A fitted model's guesses for real and hypothetical materials:

When a-Ga₁₁Si₁₇As₉S₆₃ is calculated with ML-r²SCAN+D3 (remark: a learned potential made the glass), the estimated bandgap energy with band tails omitted is 2.27 eV.